| Crystal | Space group | Functional | ε_ionic |
|---|---|---|---|
| Ba2ErSbO6 | R-3 | ML-r2SCAN | 16 |
| NaCa3SbO6 | R-3c | ML-r2SCAN | 10 |
| Co2MgSiN4 | Pmn2_1 | ML-r2SCAN | 5 |
| YAu3O6 | C2/m | ML-r2SCAN | 5 |
| Mg2Si2As3P | C2 | ML-r2SCAN | 2.1 |
| PdMo2Te6 | P3m1 | ML-r2SCAN and r2SCAN+rVV10 | 2.3 |
| OsTiO4 | I4_1md | ML-r2SCAN | 50 |
| Sr2BiCu2GaO7 | Ima2 | ML-r2SCAN and HSE06 | 11 |
| CuAl(SO4)2 | C2/m | ML-r2SCAN | 3.3 |
| Mg2RuO4 | Imma | ML-r2SCAN | 6 |
| MgTa2Co3F18 | Fmmm | ML-r2SCAN+U+rVV10 and HSE06 | 3.9 |
| La2Ta2O7Br2 | C2/m | ML-r2SCAN | 22 |
| CuAlTeS | I2_12_12_1 | ML-r2SCAN | 2.1 |
| ZnAu2F8 | P4/mcc | ML-r2SCAN | 2.1 |
| Li3Y2ScS6 | C2/c | ML-r2SCAN and r2SCAN+rVV10 | 14 |
| Mg2LaNbO6 | R3 | ML-r2SCAN | 18 |
| Li3TbBi2Te6 | R-3 | ML-r2SCAN and r2SCAN+rVV10 | 32 |
| La(MoO4)F | C2/m | ML-r2SCAN | 5 |
| BeAg2Ge16Se3S16 | P3_2 | ML-r2SCAN | 5 |
| CaAlB3O7 | Imm2 | ML-r2SCAN and HSE06 | 7 |
| Mg6TiO8 | Fm-3m | ML-r2SCAN | 8 |
| Tl7SbTe6O17 | P-4m2 | ML-r2SCAN | 20 |
| SrCaB2O5 | P21/c | ML-r2SCAN | 5 |
| NaGaW2O8 | P2/c | ML-r2SCAN | 10 |